Calculated results with some random noise added

{"formula": "alpha-quartz SiO2", "sg": "P3221", "case": "Zr on Si's site next to a vacancy of O", "xc": "approximate HSE06 hybrid DFT", "transition level ε(-/0) measured down from the CBM [eV]": 1.01}
{"formula": "2H-tungsten disulfide", "sg": "P63/mmc, #194", "case": "sulfur–tungsten divacancy", "xc": "approximate HSE06 hybrid DFT", "remark": "v_S–v_W(-3) may not be converged; at or just beyond a band edge in HSE06", "transition level ε(3-/2-) measured from the VBM [eV]": 1.69}
{"formula": "HfSiO4", "sg": "I41/amd", "case": "K migration by the interstitial mechanism, zircon-type, charge +1", "xc": "approximate r2SCAN meta-GGA", "migration barrier height along [0 0 1] [eV]": 0.14}
{"formula": "α-calcium fluoride", "case": "Ca vacancy complexed with a F self-interstitial", "xc": "approximate HSE06 hybrid DFT", "transition level ε(2-/-) measured from the VBM [eV]": 2.93}